Estimated by a model fitted to DFT

compound, functional, remark, ideal work of separation (W_sep) [J/m²]
Ba2ZnO3(001) (C2/c) covered by HfB2(10-11) (P6/mmm), ML-estimated r2SCAN+rVV10, this method failed a lab check: work of separation, 1.53
Cu2GeSe3(010) (Cc) covered by Mg2Si(110) (Fm-3m), ML-estimated r2SCAN+rVV10, -, 1.3
TiIr3(100) (Pm-3m) covered by Ir3Si(101) (I4/mcm), ML-estimated r2SCAN+rVV10, -, 5.73
PrAlO3(11-20) (R-3c) covered by Ta2C(0001) (P-3m1), ML-estimated r2SCAN+rVV10, this method failed a lab check: work of separation, 2.43
I4/mmm NbPd3(101) on Im-3m V(110), ML-estimated r2SCAN+rVV10, -, 4.48
P6/mmm YCo5(11-21) on Immm V3B4(110), ML-estimated r2SCAN+rVV10, -, 4.34
ScSe(100) (Fm-3m) covered by Rh2P(100) (Fm-3m), ML-estimated r2SCAN+rVV10, -, 3.07
MgH2(110) (P42/mnm) covered by TmN(100) (Fm-3m), ML-estimated r2SCAN+rVV10, -, 0.71